formula  space group  case  method  remark  result
(010) triclinic NaNi₁₇CuGa₃₆Sn₅ surface  No. 1  -  ML-RPBE  -  adsorption energy of CO by RPBE -1.09 eV
(100) cubic Hf₃Ta₃Zn₂N₅ surface  No. 227  -  ML-r²SCAN  -  work function 3.43 eV
monoclinic YBiHf₂O₇  No. 9  -  ML-r²SCAN  -  bulk modulus 126 GPa
trigonal Li₃GdAs₂  No. 164  -  ML-HSE06  -  predicted band gap 0.60 eV
InGaSb (25% In)/AlGaSb (18.75% Al) heterostructure, (001) orientation, at the in-plane lattice constant of In₀.₇₅Al₀.₂₅As  -  -  ML-HSE06 + spin-orbit coupling  this method failed a lab check  electron barrier from the first layer into the second 0.24 eV
(111̄) monoclinic Ca₂Ge₂Sb₃P surface  No. 5  -  ML-r²SCAN  -  surface energy 0.44 J/m²
monoclinic KRbHf₂Cu₂O₁₀  No. 15  -  ML-r²SCAN  -  mean electron mass 2.25 electron masses
tetragonal CdBeSe₂  No. 122  Be-site Al (AlBe)  ML-DD-RSH-CAM  further charges may be stable  transition level above valence band (+1/0) 3.26 eV
Na2HfSe3  C2/m  Na on Se's site, in the growth that favours it most  ML-r2SCAN with HSE06 band edges  further charges may be stable  formation energy with Fermi level in mid gap 1.00 eV
C8H8ClN3S  P-1  -  ML-r2SCAN+rVV10  -  hole mass 7.4 m_e
Ag2PdZn2  I4/mmm  (107) surface  ML-r²SCAN  -  work function 4.47 eV
hexagonal Cd₄ZnTe₅  No. 182  -  ML-r²SCAN  -  mean lattice thermal conductivity with one isotope of each element at 300 K by the Boltzmann equation in r2SCAN 2.16 W/(m K)
rhombohedral AlRhO₃  No. 148  -  ML-r²SCAN  -  static permittivity 11.2
monoclinic La₅Ge₃  No. 12  -  ML-r²SCAN  -  plasma frequency 1.61 eV
BeSi2As2  I-4m2  (001) surface  ML-r²SCAN  -  surface energy 1.04 J/m²
hexagonal Sr₄Al₂Zn₇Ru₃  No. 187  -  ML-r²SCAN  -  plasma frequency 3.33 eV
rhombohedral Li₃Y₃HfS₈  No. 166  -  ML-HSE06  -  predicted band gap 2.59 eV
In0.1875Ga0.8125As0.0625Sb0.9375/In0.8125Al0.1875As0.75Sb0.25 on GaSb(110)  -  -  ML-HSE06 + spin-orbit coupling  this method failed a lab check  electron barrier from the first layer into the second -0.49 eV
monoclinic Cs₅K₇Mg₂Ag₂Sb₆  No. 4  -  ML-r2SCAN+rVV10  -  mean electron mass 0.33 electron masses
monoclinic Au₇Sn₃  No. 12  -  ML-r²SCAN  -  predicted band gap 0.00 eV
P-3m1 Pr2O2S(0001) on F-43m GaAs(100)  -  -  ML-r2SCAN+rVV10 with HSE06 band edges  4f levels left out  valence offset (film less substrate) -2.09 eV
(001) orthorhombic Cu₃Te₂ surface  No. 63  -  ML-r²SCAN  -  work function 4.93 eV
1L-SnS/Pt₃Sn(111)  -  -  ML-r2SCAN+rVV10  -  unrelaxed work of separation 1.67 J/m²
Zn3Sn3Hg3P8  P-3m1  -  ML-r²SCAN  -  resistivity at 300 K 74 μΩ cm
(11̄0) triclinic Bi₆SeO₁₂ surface  No. 2  -  ML-r²SCAN  -  ionization potential 5.39 eV
amorphous silicon titanium aluminum oxide (Ti/(Si+Ti+Al) = 0.27, Al/(Si+Ti+Al) = 0.24)  -  -  ML-r2SCAN with HSE06's shift  a learned potential made the glass; this method failed a lab check  predicted Tauc gap 4.54 eV
BL Na₃TeO₃(OH)  -  -  ML-r2SCAN+rVV10  this method failed a lab check  work of separation 0.332 J/m²
rhombohedral Mg₂Al₂Se₅  No. 166  -  ML-r2SCAN+rVV10  -  predicted band gap 1.67 eV
1L-ZrS₂/Cu(111)  -  -  ML-r2SCAN+rVV10  -  unrelaxed work of separation 1.16 J/m²
film of rhombohedral AlF₃(101̄4) on cubic SrTiO₃(100), lattice match 2  -  -  ML-r2SCAN+rVV10  this method failed a lab check  work of separation 1.23 J/m²
(101) monoclinic La₂Ru₂Al surface  No. 15  -  ML-r²SCAN  -  work function 3.18 eV
(110) tetragonal MnNi₂AgN surface  No. 123  -  an ML model of the study of adsorption in HSE06+D4 (starting from r2SCAN's structures)  -  adsorption energy of F by HSE06+D4 -0.97 eV